Properties predicted by machine learning for possibly hypothetical materials (not first-principles results):

Calculations on Tl2MnTcS4 (R-3) with ML-r2SCAN+rVV10 yield a predicted least direct gap of 0.5 eV.
Calculations on P63/mmc WB2(0001) on R3m MoS2(0001) with ML-r2SCAN+rVV10 yield a shortest distance across of 2.4 Å.